Machine-learning estimates, not calculations

ML-estimated r2SCAN+rVV10 predicts that B(11-20) [R-3m] covered by Au(110) [Fm-3m] (remark: this method failed a lab check: work of separation) has a work of separation of 2.74 J/m².
ML-estimated r2SCAN+rVV10 gives MnPt(110) [P4/mmm] covered by SrRuO3(100) [Pnma] a work of separation of 2.51 J/m².
ML-estimated r2SCAN+rVV10 gives Pm-3m TbMg(111) on I-42d AgGaTe2(110) (remark: this method failed a lab check: work of separation) a work of separation of 2.25 J/m².
ML-estimated r2SCAN+rVV10 predicts that Bi(01-12) [R-3m] covered by TaB(010) [Cmcm] has a work of separation of 2.86 J/m².
ML-estimated r2SCAN+rVV10 gives Mo3Si(110) [Pm-3n] covered by Ni2Si(100) [Pnma] a work of separation of 4.81 J/m².
ML-estimated r2SCAN+rVV10 predicts that the Ba(110)/TiO2(001) (anatase type) interface (remark: this method failed a lab check: a work of adhesion's change between two substrates) has a work of separation of 1.9 J/m².
ML-estimated r2SCAN+rVV10 gives KInTe2(110) [I4/mcm] covered by MgBe2N2(10-11) [P-3m1] a work of separation of 0.38 J/m².
ML-estimated r2SCAN+rVV10 predicts that Mo2N(001) [I4_1/amd] covered by TiO(201) [C2/m] has a work of separation of 3.19 J/m².
ML-estimated r2SCAN+rVV10 gives MgGeAs2(100) [I-42d] covered by Mg2SiO4(101) [Pnma] a work of separation of 1.47 J/m².
ML-estimated r2SCAN+rVV10 predicts that Mo5Si3(110) [I4/mcm] covered by InTe(110) [Fm-3m] has a work of separation of 2.24 J/m².
ML-estimated r2SCAN+rVV10 gives PbTiO3(100) [P4mm] covered by Ge(111) [Fd-3m] a work of separation of 0.93 J/m².
ML-estimated r2SCAN+rVV10 gives the Ag(111)/FeSi-structured CoSi(001) interface (remark: this method has passed no lab check, and failed one on pairs that react) a work of separation of 2.2 J/m².
ML-estimated r2SCAN+rVV10 predicts that Mo3Si(100) [Pm-3n] covered by Sr(10-10) [P6_3/mmc] has a work of separation of 2.19 J/m².
ML-estimated r2SCAN+rVV10 gives Pt(111) [Fm-3m] covered by MgAu(110) [Pm-3m] a work of separation of 3.24 J/m².
ML-estimated r2SCAN+rVV10 predicts that RbTmS2(0001) [R-3m] covered by KZnF3(100) [Pm-3m] has a work of separation of 0.39 J/m².
ML-estimated r2SCAN+rVV10 predicts that AlAs(110) [F-43m] covered by BaTiO3(210) [P4mm] has a work of separation of 1.01 J/m².
ML-estimated r2SCAN+rVV10 predicts that Fm-3m CoSi2(110) on I41/a BaMoO4(101) (remark: this method failed a lab check: work of separation) has a work of separation of 0.6 J/m².
ML-estimated r2SCAN+rVV10 predicts that ZnF2(100) [P4_2/mnm] covered by NbB(010) [Cmcm] (remark: this method failed a lab check: work of separation) has a work of separation of 2.49 J/m².
ML-estimated r2SCAN+rVV10 gives RbLaSe2(10-14) [R-3m] covered by AlPO4(0001) [P3_121] a work of separation of 1.24 J/m².
ML-estimated r2SCAN+rVV10 predicts that CdS(110) [F-43m] covered by AlGaAs2(100) [P-4m2] [zincblende (110)] has a work of separation of 1.62 J/m².
ML-estimated r2SCAN+rVV10 gives Al(111) on C(110) (diamond structure) (remark: this method failed its lab check) a work of separation of 3.53 J/m².
ML-estimated r2SCAN+rVV10 gives GeTe(100) [Fm-3m] covered by LaOCl(001) [P4/nmm] a work of separation of 0.47 J/m².
ML-estimated r2SCAN+rVV10 gives I4/mmm Hf3Te2(001) on Fm-3m Co(111) a work of separation of 1.01 J/m².
ML-estimated r2SCAN+rVV10 gives NaH(100) [Fm-3m] covered by Ni3Si(100) [Pm-3m] (remark: this method failed a lab check: work of separation) a work of separation of 1.47 J/m².
ML-estimated r2SCAN+rVV10 gives GaAs(110) [F-43m] covered by CdSiAs2(101) [I-42d] a work of separation of 0.7 J/m².
ML-estimated r2SCAN+rVV10 predicts that P63mc CdS(11-20) on Pn-3m Ag2O(110) has a work of separation of 1.05 J/m².
ML-estimated r2SCAN+rVV10 predicts that K2MgH4(001) [I4/mmm] covered by Ca3WO6(001) [P2_1/c] has a work of separation of 1.03 J/m².
ML-estimated r2SCAN+rVV10 gives P63/mmc Zr(10-10) on I4/mmm Mn2Au(110) a work of separation of 3.2 J/m².
ML-estimated r2SCAN+rVV10 predicts that B13C2(01-15) [R-3m] covered by NdCd(110) [Pm-3m] has a work of separation of 3.11 J/m².
ML-estimated r2SCAN+rVV10 gives Ba2CaWO6(110) [I4/m] covered by IrP3(100) [Im-3] a work of separation of 1.3 J/m².
ML-estimated r2SCAN+rVV10 predicts that P63/mmc Nb2GaC(0001) on Pbam Bi2Al4O9(010) (remark: this method failed a lab check: work of separation) has a work of separation of 2.75 J/m².
ML-estimated r2SCAN+rVV10 gives Ga2Se3(010) [Cc] covered by BaTiO3(010) [Amm2] a work of separation of 1.08 J/m².